Estimates, from a fitted model

Columns: ML-estimated band gap E_g [eV]; ML-estimated static dielectric constant; ML-estimated modulus of elasticity [GPa]; ML-estimated melting point T_m [K]
NiH12Br1.94Cl0.06O6 (C2/m) = 4.38 5.3 29.7 551
MgHfO3 = 6.42 16 252 2440
TbV2BO8 = 3.24 10 126 1604
SmMg2NbO6 (C2/m) = 4.08 20 199 2061
NaRuO3 = 0.15 32 146 1344
Cu0.735Ga0.568Al0.142Ge0.285S2 = 2.21 9 80 1269
AuBr2O3RbZn2 = 3.34 6.5 30.9 976
BaBiBrO2 = 3.48 14 49.5 1325
Ba2BYSe5 = 2.23 14 51 1468
Ca2.55Sr0.45In3N5 = 1.82 20 148 1620
Ag2.9N0.1AsO4 = 1.79 9 35.3 970
ZnGa2Te3O = 1.64 11 53 1128
NbAgSe1.9S0.1O7 = 3.07 26 83 974
EuGe4Ir2In2Rh2 = 0.27 32 155 1499
EuYSb2O8 = 3.63 13 167 1874
BaGa2Se2S2 = 3.51 9 51 1347
ErIr4In2Sn4 = 0.32 25 149 1666
Ho0.25Nd0.75VO4 = 3.52 12 120 1965
LiTl2IBr2 = 2.94 20 18.8 621
Ru0.9S1.9Br0.1 = 1.30 16 256 1694
In1.6Fe0.4O3 = 2.49 14 183 1942
Tl2.8Ba2Cu0.2O6 = 1.75 20 82 1401
Sr9Dy2C4Cl8 = 0.93 13 59 1423
Sr2Cd3Sn2SeS8 = 2.41 12 48.3 1215
Na2CdSiS4 = 3.31 9 35.5 1158
W0.97Mo0.03S2 = 2.07 11 103 1668
Sr3MnMgO6 = 2.46 13 183 2001
SrPbN2 = 0.98 22 116 1314
Sr6CrB2O12 = 2.50 12 86 1682
CsErSiO4 = 6.58 10 103 1814
Cd0.42Ca0.58O (Fm-3m) = 3.61 14 161 2060
TmAs5S14 (C2/c) = 2.16 10 24.8 657